Estimates for ideal, clean interfaces

{"formula": "TaMoN(001) on top of TiB2(0001)", "xc": "estimated r2SCAN+rVV10", "interfacial work of separation [J m-2]": 3.9}
{"formula": "Pb3O4(110) on top of La2O2S(0001)", "xc": "estimated r2SCAN+rVV10", "interfacial work of separation [J m-2]": 0.6}
{"formula": "AlP(111)A on top of Ga2Te5(100)", "xc": "estimated r2SCAN+rVV10", "interfacial work of separation [J m-2]": 0.87}
{"formula": "Fm-3m VN(100) on Pm-3m NbO(100)", "xc": "estimated r2SCAN+rVV10", "interfacial work of separation [J m-2]": 4.36}
{"formula": "Al(111) on top of Cs2Se3(110)", "xc": "estimated r2SCAN+rVV10", "remark": "this method failed a lab check: work of separation", "interfacial work of separation [J m-2]": 0.69}
{"formula": "CuBr(110) on top of Ca3BiN(110)", "xc": "estimated r2SCAN+rVV10", "interfacial work of separation [J m-2]": 0.65}
{"formula": "La10Si8O3(10-10) on top of TiO2(101) (P4_2/mnm)", "xc": "estimated r2SCAN+rVV10", "remark": "this method failed a lab check: work of separation", "interfacial work of separation [J m-2]": 1.67}
{"formula": "β-MoTe2(001) on top of TaSi2(0001)", "xc": "estimated r2SCAN+rVV10", "interfacial work of separation [J m-2]": 1.1}
{"formula": "Pm-3m SrMg(100) on Pnma ZrGe(110)", "xc": "estimated r2SCAN+rVV10", "interfacial work of separation [J m-2]": 1.91}
{"formula": "LuPd(111) on top of Mo2N(001)", "xc": "estimated r2SCAN+rVV10", "interfacial work of separation [J m-2]": 2.98}
{"formula": "Sr3P4(100) on top of cubic GeTe(110)", "xc": "estimated r2SCAN+rVV10", "interfacial work of separation [J m-2]": 0.82}
{"formula": "ZnGa2O4(100) on top of IrP3(100)", "xc": "estimated r2SCAN+rVV10", "interfacial work of separation [J m-2]": 1.89}
{"formula": "Pnma NiSi(011) on P21/m PbTi3O7(001)", "xc": "estimated r2SCAN+rVV10", "remark": "this method failed a lab check: work of separation", "interfacial work of separation [J m-2]": 1.42}
{"formula": "NbSb2(10-1) on top of Pd2B(110)", "xc": "estimated r2SCAN+rVV10", "interfacial work of separation [J m-2]": 1.67}
{"formula": "AgBr(100) on top of cubic CdS(100)", "xc": "estimated r2SCAN+rVV10", "interfacial work of separation [J m-2]": 0.82}
{"formula": "CoPt(101) on top of NbTe4(110)", "xc": "estimated r2SCAN+rVV10", "interfacial work of separation [J m-2]": 1.59}